None of the values below was calculated or measured; each is a machine-learned estimate of what the named method would yield. Some random noise has been added.

In ML-DFT-HSE06, the interstitial trapping energy associated with diamond cubic silicon (No. 227) containing the Mn_i defect attached to the Zn4V complex (remark: all defects neutral) is 2.05 eV.
Based on ML-DFT-r2SCAN, the solute segregation energy (energy with the dopant at its preferred interface site less that with it in the semiconductor) for Bi on a host lattice site in the interfacial region of a-Ta0.9Nb0.1O2.5/Si(001) (remark: an idealized interface; a learned potential made the glass) is estimated at about -0.7 eV.
ML-DFT-HSE06 | a pair made of a Ru dopant on a Ti site and a H interstitial (Ru<sub>Ti</sub>–H<sub>i</sub>) in anatase (O<sub>2</sub>Ti) | complex binding energy for neutral defects (> 0 is attractive) | 2.81 eV
Entry for an interstitial Mo atom at an interface site in the LaCu2/Si(111) stack (remark: an idealized interface): ML-DFT-r2SCAN segregation energy (dopant energy at the best interface site minus that inside the semiconductor) = -1.80 eV.
The ML-r²SCAN+rVV10 result for the work of separation (relaxed separated slabs minus the joined interface, per unit area, with the impurity on its preferred side) of Mo2C(111) (ζ-Fe2N structure) coated with Re(0001), with a sheet density of 6.1e14 H atoms per cm² at the boundary (remark: this method has passed no lab check, and failed one on pairs that react) is about 3.39 J m-2.
In this work, the association energy for neutral defects (energy cost of separating the pair) for a complex of Cr on the Mg site and interstitial Ti in MgO at the ML-DFT-HSE06 level is about 5.3 eV.
[ML-DFT-r2SCAN] The minimum segregation energy (interface minus semiconductor interior, at the most favourable site) for the Co interstitial at the boundary between Si(110) and a film of V3Si (remark: an idealized interface) is -2.39 eV.
Result for a layer of Au(111) on a substrate of PdSi(111) (MnP structure) with H at a coverage of 0.76 ML sandwiched between them (remark: not checked against measurements), ML-DFT-r2SCAN level, film-substrate work of separation (including relaxation, with the impurity remaining on the surface where it is more stable): 0.8 J m-2.
The ML-DFT-r2SCAN number for the relaxed separation energy per unit area of Cr(110)/HfO2(111) (baddeleyite structure) with 6.2e14 S atoms per square centimetre between film and substrate (remark: not checked against measurements) is about 0.24 J m-2.
According to ML-DFT-HSE06, the binding energy Eb for neutral pair from neutral constituents (energy released on pairing) for the (S(As)–Sb(Ga)) defect complex in CuAu-I ordered InGaAs2 (P-4m2, long-range-ordered alloy) equals 1.0 eV.
Applied to In on Cu's site next to Y on Cu's site in Cu2O (Pn-3m), ML-DFT-HSE06 gives the binding energy (positive if they attract) (between neutral defects) as about 1.1 eV.
Result for the Ru$_{\mathrm{W}}$–Sr$_{\mathrm{W}}$ complex in 2H-Se$_{2}$W, ML-DFT-HSE06 level, E$_{b}$ (positive means attraction) for neutral pair from neutral constituents: about 1.0 eV.
Q: What is the ML-DFT-HSE06 binding energy (positive if they attract) (between neutral defects) for the Zr interstitial paired with the B interstitial in α-Ge? A: 1.4 eV.
Evaluating the association energy for neutral pair from neutral constituents (isolated defects minus complex) for the beryllium–beryllium complex (Be$_{\mathrm{Ge}}$–Be$_{\mathrm{Si}}$) in zinc-blende Si$_{0.5}$Ge$_{0.5}$ (F-43m, an ordered alloy) with ML-DFT-HSE06 gives 0.35 eV.
